Neural-network predictions (not calculations)

compound & symmetry & system & method & remark & result \\
\hline
KRbNi2Br3Cl3 & Pnma & (101) surface & ML-r2SCAN+rVV10 & - & IP 5.96 eV \\
Si0.75Ge0.125Sn0.125/Si0.8125Ge0.1875 on ZnSe(001) & - & - & ML-HSE06 + SOC & this method failed a lab check & valence band offset E$_v$(Si$_{0.75}$Ge$_{0.125}$Sn$_{0.125}$) − E$_v$(Si$_{0.8125}$Ge$_{0.1875}$) 0.15 eV \\
AuBi3 & Pm-3m & (211) surface & ML-r2SCAN meta-GGA & - & surface energy 0.34 J m-2 \\
Ag(001) on top of MgF$_2$(100) & - & - & ML-r2SCAN+rVV10 with HSE06 band edges & - & barrier height Φ$_{Bn}$ 2.19 eV \\
Ir(111) on top of RuB$_2$(210) & - & - & ML-r2SCAN+rVV10 & this method failed a lab check & interfacial work of separation 4.01 J m-2 \\
HfO$_2$(001) [P4$_2$/nmc]/HfO$_2$(111) [Fm$\bar{3}$m] & - & - & ML-r2SCAN+rVV10 with HSE06 band edges & - & valence band offset E$_v$(film) − E$_v$(substrate) -0.78 eV \\
LaYO3/SrZrO3 on KTa0.25Sb0.75O3(001) & - & - & an ML model of a dielectric-dependent hybrid + SOC & this method failed a lab check & valence band offset E$_v$(LaYO$_3$) − E$_v$(SrZrO$_3$) 0.52 eV \\
Sr$_2$Nb$_2$O$_7$(010) [Cmc2$_1$]/MgSe$_2$(100) [Pa$\bar{3}$] & - & - & ML-r2SCAN+rVV10 with HSE06 band edges & - & valence band offset E$_v$(Sr$_2$Nb$_2$O$_7$) − E$_v$(MgSe$_2$) -2.71 eV \\
W(110) on top of IrO$_2$(101) & - & - & ML-r2SCAN+rVV10 & this method failed a lab check & interfacial work of separation 4.66 J m-2 \\
rhombohedral Ir$_6$Cu$_3$Ag$_2$ & No. 166 & - & ML-r2SCAN meta-GGA & - & plasma frequency ω$_p$ 5.73 eV \\
Cs3Li2MgPSeS & P21/m & (10-1) surface, from the bulk band edges & ML-r2SCAN+rVV10 & - & IP 2.15 eV \\
PSeS3 & P21/c & at 300 K & ML-r2SCAN+rVV10 & - & isotopically pure κ$_{ph}$ 1.00 W/m·K \\